ML-r2SCAN+rVV10 gives 52.7Bi2O3·24.4ZrO2·18.3TiO2·4.6HfO2 glass (remark: a learned potential made the glass) a Young's modulus of 60 GPa.
ML-DFT-r2SCAN predicts that monoclinic CuAuBr6 (space group P2_1/c, No. 14) (T/K = 300) has an isotopically pure lattice thermal conductivity of 0.66 W/(m K).
ML-r2SCAN+rVV10 gives an orthorhombic InGaN2(100) [wurtzite (11-20)]/trirutile Bi2MgO6(110) junction (remark: this method failed a lab check) a work of separation of 2.24 J/m².
ML-DFT-r2SCAN gives a monoclinic Rb2Li2CeO4(100) slab (space group C2/m, No. 12) a surface energy of 0.43 J/m².
ML-DFT-r2SCAN gives GdTa7O19 (space group P-6c2) a mean linear thermal expansion at 300 K of 5.0 ppm/K.
ML-DFT-r2SCAN predicts that monoclinic CaSn(AsO4)2 (space group C2/c, No. 15) has a hole mass of 3.20 m_e.
ML-r2SCAN with HSE06 band edges predicts that the Er2Pt/N-terminated diamond(001) interface (remark: this method failed a lab check; 4f levels left out) has an electron barrier of 3.60 eV.
ML-r2SCAN+rVV10 predicts that 48.4Al2O3·41.3SiO2·10.3Y2O3 glass (remark: a learned potential made the glass) has a formation energy of -3.23 eV/atom.
ML-DFT-r2SCAN gives amorphous In40Al34Zn26 oxide (remark: a learned potential made the glass) a static dielectric constant of 12.6.
ML-DFT-r2SCAN gives Si63N22H15 glass (at.%, 2.318 g/cc) (remark: a learned potential made the glass) a static dielectric constant of 12.5.
ML-DFT-HSE06 predicts that the (111) surface of Sr2CePaO6 (space group P21/c) (from the bulk band edges) has an ionization potential of 4.04 eV.
an ML model of a dielectric-dependent hybrid + spin-orbit coupling gives a β-Ga2O3/β-Al0.5In0.5GaO3 heterostructure grown on β-Al1.5In0.5O3(001) (remark: this method failed a lab check) an electron barrier from the first layer into the second of -0.02 eV.